{"formula": "Ca24IrO16Pd7", "sg": "P4/mmm, no. 123", "xc": "ML-r²SCAN", "permittivity at 633 nm (ε1)": 1.4}
{"formula": "Al2Ga2GeNi3Zn", "sg": "R3m, no. 160", "xc": "ML-r²SCAN", "permittivity at 633 nm (ε1)": -3.5}
{"formula": "Ag2AlY", "sg": "Fm-3m, no. 225", "xc": "ML-r²SCAN", "permittivity at 633 nm (ε1)": -1.4}
{"formula": "In5Sr8Zn", "sg": "I-4, no. 82", "xc": "ML-r²SCAN", "permittivity at 633 nm (ε1)": -6.7}
{"formula": "Co4InMn", "sg": "F-43m, no. 216", "xc": "ML-r²SCAN", "permittivity at 633 nm (ε1)": -7.0}
{"formula": "Ti5Zn2Ni5AgB2Ru3", "sg": "P4/mbm", "xc": "ML-r²SCAN", "permittivity at 633 nm (ε1)": 7.6}
{"formula": "Si6Sn2V", "sg": "C222, no. 21", "xc": "ML-r²SCAN", "permittivity at 633 nm (ε1)": 16.5}
{"formula": "MgRhSb2", "sg": "Cmcm, no. 63", "xc": "ML-r²SCAN", "permittivity at 633 nm (ε1)": 4.8}
{"formula": "In3La", "sg": "Cmcm, no. 63", "xc": "ML-r2SCAN+rVV10", "permittivity at 633 nm (ε1)": -12.0}
{"formula": "Mn2N3Si", "sg": "Immm, no. 71", "xc": "ML-r²SCAN", "permittivity at 633 nm (ε1)": 3.8}
{"formula": "Au2MgPd6", "sg": "C2/m, no. 12", "xc": "ML-r²SCAN", "permittivity at 633 nm (ε1)": -9.8}
{"formula": "HfNiP", "sg": "Pnma", "xc": "ML-r²SCAN", "permittivity at 633 nm (ε1)": 7.4}